| Formula | Symmetry | Case | Method | Remark | Result |
|---|---|---|---|---|---|
| Hf$_2$Zr$_3$Ti$_6$Sb$_4$ | P3 | - | ML-r²SCAN | - | incompressibility 117 GPa |
| Ba$_3$Nb$_4$Co$_5$As$_{19}$ | Pmn2$_1$ | Co and Nb on each other's sites, charge: 0 | ML-r²SCAN | - | antisite pair formation energy (nearby sites) 2.12 eV |
| Mg$_8$Cd$_3$OsTe$_8$S$_4$ | Cm | - | ML-HSEsol | - | predicted band gap 1.43 eV |
| Zn$_{0.8125}$Cd$_{0.1875}$S$_{0.0625}$Se$_{0.9375}$/AlAs$_{1-x}$P$_x$ (x = 0.25) heterojunction, coherently strained to (001)-oriented InP | - | - | ML-HSE06 with spin–orbit coupling | this method failed a lab check | valence band offset E$_v$(first layer) − E$_v$(second layer) -0.42 eV |